Properties predicted by machine learning

According to ML-r2SCAN, monoclinic CaNiV2O7 (P21/c, #14) (remark: without LO-TO splitting) has a highest zone-center phonon of 965 cm-1. At the ML-r2SCAN level, K6Ge2O7 (P21/c) (remark: without LO-TO splitting) shows a highest zone-center phonon of 785 cm-1. According to ML-r²SCANh, orthorhombic SrMg3Cd2O6 (Pmmn, #59) (remark: without LO-TO splitting) has a highest zone-center phonon of 596 cm-1. According to ML-r²SCAN+U, La2CoFeO6 (P21/c) (remark: without LO-TO splitting) has a highest zone-center phonon of 661 cm-1. According to ML-r2SCAN, monoclinic SrCuGe2O6 (C2/c, #15) (remark: without LO-TO splitting) has a highest zone-center phonon of 841 cm-1. At the ML-r²SCAN+rVV10 level, rhombohedral CsPt2Se3 (R-3m, #166) (remark: without LO-TO splitting) shows a highest zone-center phonon of 234 cm-1. At the ML-r2SCAN level, cubic V6ZnAl (Pm-3, #200) (remark: without LO-TO splitting) shows a highest zone-center phonon of 337 cm-1. At the ML-r2SCAN level, monoclinic AlRuO3 (Pc, #7) (remark: without LO-TO splitting) shows a highest zone-center phonon of 739 cm-1. At the ML-r2SCAN level, hexagonal C29H4 (P6/mmm, #191) (remark: without LO-TO splitting) shows a highest zone-center phonon of 2050 cm-1. At the ML-PBEsol+U level, orthorhombic SiVO4 (Cmmm, #65) (remark: without LO-TO splitting) shows a highest zone-center phonon of 858 cm-1. At the ML-PBEsol+U level, VCr2Mo2As3O12 (P-1) (remark: without LO-TO splitting) shows a highest zone-center phonon of 817 cm-1. At the ML-r²SCAN+U level, tetragonal K2CoV2S7 (P-421m, #113) (remark: without LO-TO splitting) shows a highest zone-center phonon of 511 cm-1. According to ML-r2SCAN, orthorhombic Ba5Bi2O2 (Pmmn, #59) (remark: without LO-TO splitting) has a highest zone-center phonon of 349 cm-1. According to ML-r2SCAN, tetragonal Ca7Mg2N6 (P4122, #91) (remark: without LO-TO splitting) has a highest zone-center phonon of 593 cm-1. According to ML-r²SCAN+rVV10, AgCrHfS4 (Cm) (remark: without LO-TO splitting) has a highest zone-center phonon of 366 cm-1. At the ML-PBE0 level, Na2TiTaSi2O8(VO4) (Cc) (remark: without LO-TO splitting) shows a highest zone-center phonon of 1131 cm-1. At the ML-r2SCAN level, monoclinic KLiS4 (C2/c, #15) (remark: without LO-TO splitting) shows a highest zone-center phonon of 526 cm-1. At the ML-r2SCAN level, triclinic YTi5O12 (P1, #1) (remark: without LO-TO splitting) shows a highest zone-center phonon of 836 cm-1. According to ML-r2SCAN, tetragonal Li2MnGaN4 (I-4, #82) (remark: without LO-TO splitting) has a highest zone-center phonon of 817 cm-1. At the ML-r2SCAN level, monoclinic SrCaCrNbO6 (Pc, #7) (remark: without LO-TO splitting) shows a highest zone-center phonon of 820 cm-1. At the ML-r²SCAN+rVV10 level, monoclinic Li2Sr(OH)6·2H2O (P21/c, #14) (remark: without LO-TO splitting) shows a highest zone-center phonon of 3775 cm-1. At the ML-r²SCAN+rVV10 level, cubic KCaSnAsS5 (I23, #197) (remark: without LO-TO splitting) shows a highest zone-center phonon of 376 cm-1. At the ML-r²SCAN+rVV10 level, monoclinic Y4Te2SeS4 (C2/m, #12) (remark: without LO-TO splitting) shows a highest zone-center phonon of 319 cm-1. According to ML-r2SCAN, tetragonal MnFe4SiNi2 (I4/mcm, #140) (remark: without LO-TO splitting) has a highest zone-center phonon of 354 cm-1.